Machine-learning estimates, not calculations

## Pm-3m ScRh3(111) on F-43m GaP(110)
ML-estimated r2SCAN+rVV10 results
remark: this method failed a lab check: work of separation
W_sep: 2.72 J m⁻²

## Pm-3m TiIr3(100) on Fm-3m YB12(100)
ML-estimated r2SCAN+rVV10 results
W_sep: 5.81 J m⁻²

## R-3c RhF3(01-12) on P42/mnm SnO2(100)
ML-estimated r2SCAN+rVV10 results
W_sep: 1.54 J m⁻²

## Fm-3m VN(100) on F-43m TiPtSn(100)
ML-estimated r2SCAN+rVV10 results
remark: this method failed a lab check: work of separation
W_sep: 1.41 J m⁻²

## Mo5Ge3 (110) (I4/mcm)/Cu2SnTe3 (010) (Imm2) interface
ML-estimated r2SCAN+rVV10 results
W_sep: 2.05 J m⁻²

## Pt3Ge (211) (I4/mcm)/RbO (011) (Immm) interface
ML-estimated r2SCAN+rVV10 results
remark: this method failed a lab check: work of separation
W_sep: 0.7 J m⁻²

## MgAl2Se4 (0001) (R-3m)/MnTiO3 (0001) (R-3) interface
ML-estimated r2SCAN+rVV10 results
W_sep: 0.38 J m⁻²

## Hf2S (10-12) (P63/mmc)/Ni3Sn4 (100) (C2/m) interface
ML-estimated r2SCAN+rVV10 results
W_sep: 3.58 J m⁻²

## ZrW2 (100) (Fd-3m)/Ag2O3 (010) (Fdd2) interface
ML-estimated r2SCAN+rVV10 results
remark: this method failed a lab check: work of separation
W_sep: 9.95 J m⁻²

## Nb3Te4 (10-10) (P63/m)/MgO (100) (Fm-3m) interface
ML-estimated r2SCAN+rVV10 results
remark: this method failed a lab check: work of separation
W_sep: 0.63 J m⁻²

## Er (10-10) (P63/mmc)/Ba2SnO4 (001) (I4/mmm) interface
ML-estimated r2SCAN+rVV10 results
remark: this method failed a lab check: work of separation
W_sep: 1.37 J m⁻²

## Cr (110)/B-type pentoxide-type Nb2O5 (110)
ML-estimated r2SCAN+rVV10 results
remark: this method failed a lab check: a work of adhesion's change between two substrates
W_sep: 1.86 J m⁻²

## CuAu (101)/berlinite-type AlPO4 (10−12)
ML-estimated r2SCAN+rVV10 results
remark: this method failed a lab check: a work of adhesion's change between two substrates
W_sep: 0.58 J m⁻²

## Cd (0001) (P63/mmc)/BeSe (100) (F-43m) interface
ML-estimated r2SCAN+rVV10 results
remark: this method failed a lab check: work of separation
W_sep: 0.49 J m⁻²

## ZrS3 (001) (P21/m)/AlInP2 (100) (P-4m2) [zincblende (110)] interface
ML-estimated r2SCAN+rVV10 results
W_sep: 0.26 J m⁻²

## PaAs (100) (Fm-3m)/HoTe (100) (Fm-3m) interface
ML-estimated r2SCAN+rVV10 results
W_sep: 1.14 J m⁻²

## Pnma Ir2Si(010) on R-3m B13C2(01-12)
ML-estimated r2SCAN+rVV10 results
W_sep: 3.87 J m⁻²

## P4/nmm SnO(001) on P-1 Nb2Se9(001)
ML-estimated r2SCAN+rVV10 results
W_sep: 0.21 J m⁻²

## In (101)/V-terminated A15-type V3Si (001)
ML-estimated r2SCAN+rVV10 results
remark: this method has passed no lab check, and failed one on pairs that react
W_sep: 2.42 J m⁻²

## P63/mmc Cd(0001) on Fd-3m ZrMo2(110)
ML-estimated r2SCAN+rVV10 results
W_sep: 2.77 J m⁻²

## W (111) (Im-3m)/VTc (111) (Pm-3m) interface
ML-estimated r2SCAN+rVV10 results
W_sep: 8.28 J m⁻²

## Zr (0001)/Ta-terminated ε-Fe2N-type Ta2N (10−11)
ML-estimated r2SCAN+rVV10 results
remark: this method has passed no lab check, and failed one on pairs that react
W_sep: 4.48 J m⁻²

## MoGe2 (001) (Pnma)/NiSi (011) (Pnma) interface
ML-estimated r2SCAN+rVV10 results
W_sep: 2.98 J m⁻²

## Pd2B (110) (Pnnm)/BaTiF6 (11-20) (R-3m) interface
ML-estimated r2SCAN+rVV10 results
remark: this method failed a lab check: work of separation
W_sep: 0.44 J m⁻²